Estimates, from a fitted model

Columns: ML-estimated forbidden gap [electron volts]; ML-estimated optical dielectric constant
NaAgSi2O5, 4.28 2.63
GeNa4Te4, 1.55 5.5
Ca3O12Sn3Zr2, 4.30 3.91
CrH9Cl2.7I0.3P3 (#2), 2.35 3.44
CsGdZn0.99Hg0.01S3, 3.68 4.78
W0.92Ge0.08Se2, 1.49 11.9
I6Na2Ti, 1.23 4.91
BrO2Sr2V (#166), 1.37 4.22